# Estimates from a network trained on simulations for real and hypothetical materials

AgBiS₂ [R3̄m], point defect Dy_Bi, optimal growth conditions for forming the defect by ML-r²SCAN with HSE06 band edges (remark: further charges may be stable) => defect formation energy E^f for a mid-gap Fermi level 0.20 eV
C₆H₈O₅ [P2/c], point defect C_H, optimal growth conditions for forming the defect by ML-r²SCAN with HSE06 band edges (remark: further charges may be stable) => defect formation energy E^f for a mid-gap Fermi level 1.83 eV
Hf₃SnO₈ [P2], point defect B_Sn, optimal growth conditions for forming the defect by ML-r²SCAN with HSE06 band edges (remark: further charges may be stable) => defect formation energy E^f for a mid-gap Fermi level 1.60 eV
MgF₂ [P4₂/mnm], point defect S_F, optimal growth conditions for forming the defect by ML-r²SCAN with HSE06 band edges (remark: further charges may be stable) => defect formation energy E^f for a mid-gap Fermi level 3.31 eV
Ba₂Sn₃O₈ [C2/m], point defect P_O, optimal growth conditions for forming the defect by ML-r²SCAN with HSE06 band edges (remark: further charges may be stable) => defect formation energy E^f for a mid-gap Fermi level 3.86 eV
Mg6GeO8 [Fm-3m], O vacancy, in the growth that favours it most by ML-r²SCAN with HSE06 band edges (remark: further charges may be stable) => defect formation energy E^f for a mid-gap Fermi level 2.74 eV
LaAlInPO₇ [Pnma], point defect La_In, optimal growth conditions for forming the defect by ML-r²SCAN with HSE06 band edges (remark: further charges may be stable) => defect formation energy E^f for a mid-gap Fermi level 1.10 eV
La₃Sb₅O₁₂ [I4̄3m], point defect Pb_Sb by an ML model of the study of a defect (r²SCAN, against HSE06's band edges) (remark: further charges may be stable) => energy of formation of the defect with the Fermi energy at the gap centre, in the growth limit that favours it 0.36 eV
In₇GaP₈ [F4̄3m], point defect Bᵢ by an ML model of the study of a defect (r²SCAN+rVV10, against HSE06's band edges) (remark: further charges may be stable) => energy of formation of the defect with the Fermi energy at the gap centre, in the growth limit that favours it 4.03 eV
CdAl2TeSeS2 [P63/m], Cd on Al's site by an ML model of the study of a defect (r²SCAN+rVV10, against HSE06's band edges, with one trapped carrier's self-interaction removed) (remark: further charges may be stable) => energy of formation of the defect with the Fermi energy at the gap centre, in the growth limit that favours it 0.75 eV
Rb₂KP [F4̄3m], point defect Pᵢ, optimal growth conditions for forming the defect by ML-r²SCAN with HSE06 band edges (remark: further charges may be stable) => defect formation energy E^f for a mid-gap Fermi level 1.16 eV
Sm₂MgS₄ [Fd3̄m, cubic], Sm antisite on the Mg site, at the allowed chemical potentials that minimize its formation energy by ML-r²SCAN with HSE06 band edges (remark: further charges may be stable) => defect formation energy E^f for a mid-gap Fermi level -0.29 eV
Zn₂SiO₄ [I4̄2d], point defect Pᵢ by an ML model of the study of a defect (r²SCAN, against HSE06's band edges) (remark: further charges may be stable) => energy of formation of the defect with the Fermi energy at the gap centre, in the growth limit that favours it 3.83 eV
Ge3SiO8 [P3221], As on Ge's site, in the growth that favours it most by ML-r²SCAN with HSE06 band edges (remark: further charges may be stable) => defect formation energy E^f for a mid-gap Fermi level 0.47 eV
K₂InAlTe₄ [I4̄], point defect Sn_Te by an ML model of the study of a defect (r²SCAN+rVV10, against HSE06's band edges) (remark: further charges may be stable) => energy of formation of the defect with the Fermi energy at the gap centre, in the growth limit that favours it 1.80 eV
Na₃SbO [Cmc2₁], point defect Hᵢ by an ML model of the study of a defect (r²SCAN+rVV10, against HSE06's band edges) (remark: further charges may be stable) => energy of formation of the defect with the Fermi energy at the gap centre, in the growth limit that favours it 1.13 eV
Sr2Al2O5 [Ima2], Si on Al's site by an ML model of the study of a defect (r²SCAN, against HSE06's band edges) (remark: further charges may be stable) => energy of formation of the defect with the Fermi energy at the gap centre, in the growth limit that favours it -0.04 eV
Ca3Ga4O9 [Cmm2], interstitial Li by an ML model of the study of a defect (r²SCAN, against HSE06's band edges) (remark: further charges may be stable) => energy of formation of the defect with the Fermi energy at the gap centre, in the growth limit that favours it -0.72 eV
GdYSiGeO₇ [Pm], point defect Pdᵢ, optimal growth conditions for forming the defect by ML-r²SCAN with HSE06 band edges (remark: further charges may be stable) => defect formation energy E^f for a mid-gap Fermi level 4.84 eV
KGdP₄O₁₂ [P2₁], point defect Gd_K, optimal growth conditions for forming the defect by ML-r²SCAN with HSE06 band edges (remark: further charges may be stable) => defect formation energy E^f for a mid-gap Fermi level 2.10 eV
In₂O₃ [I4₁/amd], point defect P_O, optimal growth conditions for forming the defect by ML-r²SCAN with HSE06 band edges (remark: further charges may be stable) => defect formation energy E^f for a mid-gap Fermi level 2.32 eV
Ga₄As₃P [P4̄3m], substitutional vanadium impurity at the Ga site, optimal growth conditions for forming the defect by ML-r²SCAN with HSE06 band edges (remark: further charges may be stable) => defect formation energy E^f for a mid-gap Fermi level 1.51 eV
SiO2 [Pnma], Nb on Si's site, in the growth that favours it most by ML-r²SCAN with HSE06 band edges (remark: further charges may be stable) => defect formation energy E^f for a mid-gap Fermi level 2.09 eV
MgS [P4/nnc], point defect V_Mg, optimal growth conditions for forming the defect by ML-r²SCAN+rVV10 with HSE06 band edges (remark: further charges may be stable) => defect formation energy E^f for a mid-gap Fermi level 1.76 eV